Estimated by a model fitted to DFT

formula  space group  system  functional  binding energy (positive if they attract) (Fermi level at the conduction band's bottom) [eV]
bixbyite indium sesquioxide  Ia-3, No. 206  complex formed by indium-site molybdenum and vanadium at an interstitial site  ML-estimated HSE06  0.49